Values estimated by a neural network for known or invented materials (not first-principles results).

Task: estimate the ML-r2SCAN+rVV10 with HSE06 band edges result for Pmmn Cu3Al(001) on Pnma LaYO3(110) (remark: this method failed a lab check).
Answer: electron Schottky barrier 2.88 eV

Q: What does ML-r2SCAN+rVV10 with HSE06 band edges give for Fm-3m Ag(110) on P3121 GaPO4(10-12), fit 2 (remark: this method failed a lab check)?
A: The electron Schottky barrier is 2.73 eV.

Q: What does ML-r2SCAN+rVV10 with HSE06 band edges give for Fm-3m TaN(100) on P3121 GeO2(10-10) (remark: this method failed a lab check)?
A: The electron Schottky barrier is 0.96 eV.

Q: What does ML-r2SCAN+rVV10 with HSE06 band edges give for the cubic NbN(100)/tetragonal RbAlF$_4$(001) interface (remark: this method failed a lab check)?
A: The electron Schottky barrier is 4.86 eV.

Q: What does ML-r2SCAN+rVV10 with HSE06 band edges give for P63/mcm Ti5Si3(10-10) on Fd-3m MgAl2O4(111) (remark: this method failed a lab check)?
A: The electron Schottky barrier is 1.61 eV.

Task: estimate the ML-r2SCAN+rVV10 with HSE06 band edges result for the tetragonal La$_2$BiO$_2$(101)/cubic ThNiSn(110) interface (remark: this method failed a lab check).
Answer: electron Schottky barrier 0.03 eV

Task: estimate the ML-r2SCAN+rVV10 with HSE06 band edges result for the tetragonal V$_5$Si$_3$(100)/cubic NaBr(100) interface (remark: this method failed a lab check).
Answer: electron Schottky barrier 0.86 eV

Task: estimate the ML-r2SCAN+rVV10 with HSE06 band edges result for the tetragonal NbIr(100)/SiO$_2$(001) (P4$_1$2$_1$2) interface (remark: this method failed a lab check).
Answer: electron Schottky barrier 2.97 eV

Q: What does ML-r2SCAN+rVV10 with HSE06 band edges give for Fm-3m Au(110) on Cmme Pb2OClF(010) (remark: this method failed a lab check)?
A: The electron Schottky barrier is 0.90 eV.

Task: estimate the ML-r2SCAN+rVV10 with HSE06 band edges result for the tetragonal CuAu(101)/hexagonal CuScO$_2$(10-10) interface (remark: this method failed a lab check).
Answer: electron Schottky barrier 2.01 eV

Q: What does ML-r2SCAN+rVV10 with HSE06 band edges give for the cubic SrHg(110)/tetragonal LaCuOSe(101) interface (remark: this method failed a lab check)?
A: The electron Schottky barrier is 1.01 eV.

Task: estimate the ML-r2SCAN+rVV10 with HSE06 band edges result for the cubic LaSb(100)/orthorhombic ScAlO$_3$(110) interface (remark: this method failed a lab check).
Answer: electron Schottky barrier 2.37 eV

Q: What does ML-r2SCAN+rVV10 with HSE06 band edges give for the cubic Ta(110)/tetragonal GeO$_2$(110) interface, coincidence cell 4 (remark: this method failed a lab check)?
A: The electron Schottky barrier is 0.14 eV.

Task: estimate the ML-r2SCAN+rVV10 with HSE06 band edges result for Pm-3m TmMg(110) on R-3c Sc2O3(01-12), fit 2 (remark: this method failed a lab check; 4f levels left out).
Answer: electron Schottky barrier 1.25 eV

Q: What does ML-r2SCAN+rVV10 with HSE06 band edges give for the cubic Ti$_3$InN(100)/cubic ZnS(110) interface (remark: this method failed a lab check)?
A: The electron Schottky barrier is 1.08 eV.

Q: What does ML-r2SCAN+rVV10 with HSE06 band edges give for the hexagonal YSi$_2$(10-10)/tetragonal BaTiO$_3$(100) interface (remark: this method failed a lab check)?
A: The electron Schottky barrier is 0.21 eV.

Task: estimate the ML-r2SCAN+rVV10 with HSE06 band edges result for the hexagonal C(0001)/trigonal GaPO$_4$(0001) interface (remark: this method failed a lab check).
Answer: electron Schottky barrier 1.61 eV

Task: estimate the ML-r2SCAN+rVV10 with HSE06 band edges result for the hexagonal Pd$_2$Si(0001)/rhombohedral MoS$_2$(0001) interface (remark: this method failed a lab check).
Answer: electron Schottky barrier 0.48 eV

Task: estimate the ML-r2SCAN+rVV10 with HSE06 band edges result for the cubic MgAg(111)/cubic Rb$_2$O(100) interface (remark: this method failed a lab check).
Answer: electron Schottky barrier 2.01 eV

Q: What does ML-r2SCAN+rVV10 with HSE06 band edges give for the cubic Co$_2$FeAl(110)/tetragonal MgF$_2$(101) interface (remark: this method failed a lab check)?
A: The electron Schottky barrier is 3.33 eV.

Q: What does ML-r2SCAN+rVV10 with HSE06 band edges give for the hexagonal Ti$_2$AlN(0001)/cubic CdTe(110) interface (remark: this method failed a lab check)?
A: The electron Schottky barrier is -0.16 eV.

Q: What does ML-r2SCAN+rVV10 with HSE06 band edges give for the hexagonal Ti(0001)/orthorhombic CaNb$_2$O$_4$(010) interface (remark: this method failed a lab check)?
A: The electron Schottky barrier is 2.09 eV.

Task: estimate the ML-r2SCAN+rVV10 with HSE06 band edges result for the cubic LaSe(100)/orthorhombic MoO$_3$(100) interface (remark: this method failed a lab check).
Answer: electron Schottky barrier 0.19 eV

Q: What does ML-r2SCAN+rVV10 with HSE06 band edges give for the rhombohedral Y$_2$C(0001)/tetragonal Ba$_2$SnO$_4$(001) interface (remark: this method failed a lab check)?
A: The electron Schottky barrier is 0.23 eV.

Task: estimate the ML-r2SCAN+rVV10 with HSE06 band edges result for the orthorhombic W$_2$C(111)/KO(011) (Immm) interface (remark: this method failed a lab check).
Answer: electron Schottky barrier 2.37 eV

Q: What does ML-r2SCAN+rVV10 with HSE06 band edges give for the monoclinic Pt$_5$Se$_4$(001)/orthorhombic As$_2$O$_5$(101) interface (remark: this method failed a lab check)?
A: The electron Schottky barrier is 0.87 eV.

Task: estimate the ML-r2SCAN+rVV10 with HSE06 band edges result for P63/mmc Pt2B(0001) on Pnnm PtO2(110) (remark: this method failed a lab check).
Answer: electron Schottky barrier 0.97 eV

Q: What does ML-r2SCAN+rVV10 with HSE06 band edges give for Pm-3m SrTl(111) on Cmc21 Zn2PN3(100) (remark: this method failed a lab check)?
A: The electron Schottky barrier is 2.24 eV.

Q: What does ML-r2SCAN+rVV10 with HSE06 band edges give for the hexagonal MnAs(10-10)/cubic NaF(100) interface (remark: this method failed a lab check)?
A: The electron Schottky barrier is 5.03 eV.

Q: What does ML-r2SCAN+rVV10 with HSE06 band edges give for Pm-3m ScPt3(110) on Pnma Bi2Se3(100) (remark: this method failed a lab check)?
A: The electron Schottky barrier is 0.03 eV.

Q: What does ML-r2SCAN+rVV10 with HSE06 band edges give for the orthorhombic Ta$_5$B$_6$(111)/orthorhombic RuAl$_2$(001) interface (remark: this method failed a lab check)?
A: The electron Schottky barrier is 0.71 eV.

Task: estimate the ML-r2SCAN+rVV10 with HSE06 band edges result for the cubic V$_3$Sb(100)/cubic BN(100) interface (remark: this method failed a lab check).
Answer: electron Schottky barrier 3.01 eV